ML estimates for possibly hypothetical materials (not first-principles results).

- Ba₂Fe₂GeO₇ (P2₁, monoclinic): ML-r2SCAN+U and HSE06 clamped-ion dielectric permittivity ε(∞) 3.5
- Rb₃AsTeSe₃ (Pnma, orthorhombic): ML-HSE06 estimated bandgap energy 2.1 eV
- Ra₂InNbO₆ (P4mm, tetragonal): ML-HSE06 estimated bandgap energy 4.3 eV
- amorphous Al44Si31Sc25 oxide: ML-r²SCAN (remark: a learned potential made the glass) estimated bandgap with tail states 4.3 eV
- chromium(III) arsenite(01-12) (R-3, rhombohedral): ML-RPBE ΔE_ads(CO) at the RPBE level -0.4 eV
- NaTlIn₂As₄O₁₄ (P3m1, trigonal): ML-r²SCAN me* 0.5 m₀
- Rb₃AuO(110) (Pm-3m) with a Zr(10-10) (P6₃/mmc) overlayer: ML-r2SCAN+rVV10 with HSE06 band edges (remark: this method failed a lab check) Schottky barrier Φn 0.0 eV
- ordered Ga₀.₇₅Al₀.₂₅N (Cm, monoclinic), substitutional silicon on the gallium site, under the most favorable growth conditions for the defect: ML-r2SCAN with HSE06 band edges (remark: further charges may be stable) formation energy with the Fermi level at midgap -0.5 eV
- Ca₂BeS₃ (P-3m1, trigonal): ML-HSE06 clamped-ion dielectric permittivity ε(∞) 4.7
- Hf6C5 (C2/m): ML-r²SCAN bulk modulus B0 210 GPa
- Zn₈Cd₁₄Hg₇Te₇S₂₂(2 0 -1) (C2, monoclinic): ML-r²SCAN valence band maximum below the vacuum level 5.8 eV
- PTeCl (P63/m): ML-r2SCAN+rVV10 (remark: without LO-TO splitting) ω_max(Γ) 444 cm^-1
- Co₂AlSi₂(0001) (P-3m1) on MgGeP₂(110) (I-42d): ML-r2SCAN+rVV10 (remark: this method failed a lab check) work per unit area to separate the interface into two free surfaces 1.6 J/m²
- CsTiBe₆Zn₃Te₁₁ (P2₁/c, monoclinic): ML-r2SCAN+rVV10 estimated bandgap energy 0.6 eV
- La-terminated La₂SiO₅(010) covered by Pt(111): ML-r2SCAN+rVV10 with HSE06 band edges Schottky barrier Φn 3.4 eV
- amorphous W62Pd33Ir5: ML-r²SCAN (remark: a learned potential made the glass; the modulus is about 15% above a fully relaxed glass's) Young's modulus E 172 GPa
- amorphous Te₆₈As₁₆Ge₁₀Si₆: ML-r2SCAN+D3 (remark: a learned potential made the glass) estimated gap without tail states 1.0 eV
- germanium monosulfide (Pnma, orthorhombic), substitutional nitrogen on the sulfur site: ML-r2SCAN+rVV10 with HSE06 band edges (remark: further charges may be stable) (0/-1) CTL above the VBM 0.2 eV
- copper(II) tantalate (Pbcn, orthorhombic), neutral tantalum-site vacancy, Ta-rich growth conditions: ML-r²SCAN formation energy E_f 14.5 eV
- InP/Hg₀.₀₆₂₅Zn₀.₅₆₂₅Cd₀.₃₇₅Se₀.₉₃₇₅Te₀.₀₆₂₅, strained to In₀.₄₃₇₅Al₀.₅₆₂₅P (001): ML-HSE06 + SOC (remark: this method failed a lab check) valence band offset (InP relative to Hg₀.₀₆₂₅Zn₀.₅₆₂₅Cd₀.₃₇₅Se₀.₉₃₇₅Te₀.₀₆₂₅) 0.2 eV
- Sb2S6O21 (P-1), C on Sb's site: ML-r2SCAN+rVV10 with HSE06 band edges (remark: further charges may be stable) (0/-1) CTL above the VBM 2.3 eV
- Hf₁₂Sn₃Te₁₂S (P-3m1, trigonal): ML-r2SCAN+rVV10 bulk modulus B0 50 GPa
- FePtSe2 (Pmmm): ML-r2SCAN+rVV10 estimated bandgap energy 0.0 eV
- Cr₂WO₄Cl₄(1 1 0) (I4₁/amd, tetragonal), from the bulk band edges: ML-r²SCAN valence band maximum below the vacuum level 7.4 eV
- graphite contact to 1L-BiOBr: ML-r2SCAN+rVV10 ideal work of separation (unrelaxed) 0.3 J/m²
- GaSb/InP₀.₄₃₇₅As₀.₅₆₂₅, strained to InP (001): ML-HSE06 + SOC (remark: this method failed a lab check) valence band offset (GaSb relative to InAs₀.₅₆₂₅P₀.₄₃₇₅) 0.9 eV
- interface between Pd and Si(001), with Pd segregation: ML-r2SCAN with HSE06 band edges (remark: this method failed a lab check) Schottky barrier Φn 0.6 eV
- PdSb₂(100) (Pa-3) on Nb₃Sn(111) (Pm-3n): ML-r2SCAN+rVV10 (remark: this method failed a lab check) work per unit area to separate the interface into two free surfaces 2.9 J/m²
- Tl₃Cu₉NiAg₃ (P1, triclinic): ML-r²SCAN estimated bandgap energy 0.0 eV
- amorphous Sb44Ge11S38Se7: ML-r2SCAN+rVV10 (remark: a learned potential made the glass) Young's modulus E 24 GPa
- Zn₅Cl₂O₁₂(1 1 3) (P4₁22, tetragonal): ML-r²SCAN valence band maximum below the vacuum level 6.8 eV
- BaLa₂S₄ (Pnma, orthorhombic), substitutional lithium on the barium site: ML-r2SCAN with HSE06 band edges (remark: further charges may be stable) (0/-1) CTL above the VBM 0.4 eV